Within ML-r²SCAN+rVV10 with HSE06 band edges, tetragonal CdZnTe2(100) [zincblende (110)] contacted by cubic ScAl3(110) (remark: this method failed a lab check) is found to have an electron barrier height of 0.65 eV.
Within ML-HSE06 + spin-orbit coupling, In0.4375Ga0.5625As/Zn0.875Cd0.125S0.5Se0.3125Te0.1875 on GaAs(001) (remark: this method failed a lab check) is found to have a valence-band edge of In0.4375Ga0.5625As above that of Zn0.875Cd0.125S0.5Se0.3125Te0.1875 of 0.90 eV.